Machine-learning estimates, not calculations

ML-predicted r2SCAN+rVV10 run on calcium hydride chloride (001)/magnesium germanium phosphide (001) stack finished: work of separation = 0.25 J/m²
ML-predicted r2SCAN+rVV10 run on lithium hexafluorozirconate (10-10)/strontium cyanamide (11-20) stack finished: work of separation = 0.54 J/m²
ML-predicted r2SCAN+rVV10 run on LaMg3 (110)/tetrairon nitride (110) stack finished: work of separation = 2.78 J/m²
ML-predicted r2SCAN+rVV10 run on neodymium hexaboride (111)/titanium digermanide (001) stack finished: work of separation = 2 J/m²